| Compound | Space group | Functional | Static relative permittivity |
|---|---|---|---|
| Ti2Y2O5Se2 | C2/m | ML-r²SCAN | 32 |
| HPrS2O8 | P-1 | ML-r²SCAN | 8 |
| TiSrGeO5 | C2/c | ML-r²SCAN | 44 |
| NaLaMgWO6 | P31m | ML-r²SCAN | 24 |
| Ag2In2SeS3 | C2 | ML-r²SCAN | 10 |
| Ho6NpO12 | R-3 | ML-r²SCAN | 16 |
| CaCuTiTaO6 | R3 | ML-HSE | 45 |
| TiMoP3O12 | Cc | ML-r²SCAN | 14 |
| vanadia | Pmmn | ML-r²SCAN | 18 |
| Mg3Si9B36Ga | R3m | ML-r²SCAN | 18 |
| MgAl3GeN5 | Pmn21 | ML-r²SCAN | 8 |
| LaTa3O9 | P21/m | ML-r²SCAN | 59 |
| rubidium nickel trifluoride | R-3m | ML-r2SCAN+U and HSE06 | 5.6 |
| samarium sesquisulfide | R-3 | ML-r²SCAN | 15 |
| scandium orthoarsenate | P1 | ML-r²SCAN | 11 |
| tricalcium tungstate | R-3m | ML-r2SCAN+U, with HSE06's ε∞ | 19 |
| La3PSe2O2 | P4_1 | ML-r²SCAN | 20 |
| BiNb4Na8Sb3O24 | P2_1/c | ML-r²SCAN | 36 |
| zinc gadolinium oxide (ZnGd2O4) | Pnma | ML-r2SCAN, with HSE06's ε∞ | 14 |
| lanthanum manganese tungsten oxide (La2MnWO8) | I-4 | ML-r²SCAN | 20 |
| magnesium manganese gallium sulfide (MgMnGa4S8) | P-4 | ML-r2SCAN+rVV10 and HSE06 | 8 |
| Ni4Ho7LaBa4O20 | Pnma | ML-r²SCAN | 20 |
| tantalum(V) oxide | Pmmn | ML-r2SCAN+U | 34 |
| barium praseodymium zinc oxide (BaPr2ZnO5) | Pnma | ML-r²SCAN | 24 |
| ZrRb4KCsTe6 | C2/m | ML-r2SCAN and r2SCAN+rVV10 | 7 |
| cesium bismuth telluride (CsBiTe2) | P6_3/mmc | ML-r2SCAN+rVV10 | 29 |
| AuGeP | C2 | ML-r²SCAN | 23 |
| CaBe(CO3)2 | C2/c | ML-GGA-PBEsol | 7 |
| CdCaGe2P4 | I-4 | ML-r2SCANh | 14 |
| titanium palladium antimonide (Ti3Pd4Sb4) | I-42m | ML-r²SCAN | 24 |
| NbAlCr3Ag3S10 | Cm | ML-r²SCAN | 15 |
| MgCdIn2Te3Se2 | P1 | ML-r2SCAN and r2SCAN+rVV10 | 10 |